| crystal | theory | remark | result |
|---|---|---|---|
| amorphous HfO2-TeO2 (molar ratio 71:29) | ML-r²SCAN | a learned potential made the glass | static relative permittivity εr 18 |
| amorphous SiO2/HfO2 stack with an oxide layer whose cations are 75% lanthanum and 25% lead | ML-r²SCAN | a learned potential made the glass; this method failed a lab check; the HfO2 is largely crystalline | threshold voltage shift -0.74 V |